Predictions of a model fitted to DFT for possibly hypothetical materials (not calculations):

RuAl(110)/ML SnSe$_2$ by ML-r²SCAN+rVV10 with HSE06 band edges (remark: this method failed a lab check) -> n-SBH 0.3 eV
Co(0001)/ML antimonene by ML-r²SCAN+rVV10 with HSE06 band edges (remark: this method failed a lab check) -> n-SBH 0.8 eV
Re(10$\bar{1}$0)/ML ZrSe$_2$ by ML-r²SCAN+rVV10 with HSE06 band edges (remark: this method failed a lab check) -> n-SBH 0.4 eV
Zn(0001)/ML InSe by ML-r²SCAN+rVV10 with HSE06 band edges (remark: this method failed a lab check) -> n-SBH 0.2 eV
Cd(10$\bar{1}$0)/ML TiS$_3$ by ML-r²SCAN+rVV10 with HSE06 band edges (remark: this method failed a lab check) -> n-SBH 0.2 eV
Ag(111)/ML ZrNCl by ML-r²SCAN+rVV10 with HSE06 band edges (remark: this method failed a lab check) -> n-SBH 0.1 eV
Pt(111)/ML GaS by ML-r²SCAN+rVV10 with HSE06 band edges (remark: this method failed a lab check) -> n-SBH 1.1 eV
RuO$_2$(110)/ML MoS$_2$ by ML-r²SCAN+rVV10 with HSE06 band edges (remark: this method failed a lab check) -> n-SBH 1.2 eV